Estimates from a network trained on simulations for known or invented materials:

- tetragonal KN₃ (112)/rhombohedral Sb₂Te₂Se (0001) heterojunction: ML-r2SCAN+rVV10 with HSE06 band edges Ev(KN₃) - Ev(Sb₂Te₂Se) -1.1 eV
- HfSi₂ on a 6H-SiC (000-1) substrate: ML-DFT-r2SCAN interfacial energy 1.7 J m-2
- orthorhombic Ta₆Nb₇CuNiW₅ (No. 44): ML-DFT-PBEsol electrical resistivity at 300 K 30 μΩ·cm
- TiSbS glass (atomic ratio Ti:Sb:S = 34:46:20): ML-r2SCAN+rVV10 (remark: a learned potential made the glass) energy of formation ΔEf -0.5 eV per atom
- Mg2SnSiP4 (I-4), Ge on Mg's site, in the growth that favours it most: ML-r2SCAN with HSE06 band edges (remark: further charges may be stable) defect formation energy with EF halfway between the VBM and CBM 1.1 eV
- tetragonal Al₁₀Ni₆SnSbRh₆ (No. 99): ML-DFT-r2SCAN shear modulus G 66 GPa
- triclinic RbGdGe₃₈Se₈Te₃₂ (No. 2): ML-DFT-r2SCAN estimated VBM–CBM gap 0.7 eV
- C15 HfMo₂ (111) with a rhombohedral ZnTiO₃ (0001) overlayer: ML-r2SCAN+rVV10 (remark: this method failed a lab check) work of separation W_sep 3.4 J m-2
- triclinic GaVO₃ (No. 2): ML-r2SCAN+U hole eff. mass 8 m_0
- orthorhombic Ti₄CN₂(023) surface (No. 63): ML-DFT-r2SCAN surface energy σ 2.4 J m-2
- GaAs₀.₅Sb₀.₅/In₀.₄₃₇₅Al₀.₅₆₂₅As₀.₃₇₅P₀.₆₂₅ interface, pseudomorphic on In₀.₇₅Al₀.₂₅P(001): ML-HSE06 + SOC (remark: this method failed a lab check) Ev(GaAs₀.₅Sb₀.₅) - Ev(In₀.₄₃₇₅Al₀.₅₆₂₅As₀.₃₇₅P₀.₆₂₅) 1.0 eV
- NbS₂ contact to SnSe monolayer: ML-r2SCAN+rVV10 with HSE06 band edges (remark: this method failed a lab check) Schottky barrier height for electrons 1.5 eV
- tetragonal NaYCu₂O₄(102) surface (No. 139), from the bulk band edges: ML-r2SCAN+U ionization potential 4.7 eV
- triclinic Ag₂C₂O₅ (No. 1): ML-DFT-HSE06 estimated VBM–CBM gap 3.4 eV
- InSTe (2L): ML-r2SCAN+rVV10 (remark: this method failed a lab check) ideal work of separation 0.31 J m-2
- orthorhombic Cs₂MgTe₂(121) surface (No. 72): ML-r2SCAN+rVV10 ionization potential 3.7 eV
- CaSnO3/SrTiO3 on LSAT(001): an ML model of a dielectric-dependent hybrid + SOC (remark: this method failed a lab check) Ev(CaSnO₃) - Ev(SrTiO₃) -1.0 eV
- rhombohedral Rh₄Sn₃As (No. 146): ML-DFT-r2SCAN shear modulus G 53 GPa
- monoclinic Lu₁₆Zr₁₅PO₅₅N (No. 6): ML-DFT-HSE06 estimated VBM–CBM gap 5.0 eV
- P63/mmc BaAgSb(0001) on I41/amd HfSiO4(110): ML-r2SCAN+rVV10 with HSE06 band edges Ev(BaAgSb) - Ev(HfSiO₄) 6.3 eV
- non-crystalline WHf (atomic ratio W:Hf = 72:28): ML-DFT-r2SCAN (remark: a learned potential made the glass) energy of formation ΔEf 0.3 eV per atom
- GeAs2O4 (P21/c): ML-DFT-HSE06 clamped-ion dielectric permittivity ε(∞) 3.6
- hexagonal Na₃La₃(BO₃)₄(10-10) surface (No. 186): ML-r2SCAN+rVV10 surface energy σ 1.1 J m-2
- monoclinic LiBe₂AlS₄ (No. 7): ML-r2SCAN+rVV10 K0 75 GPa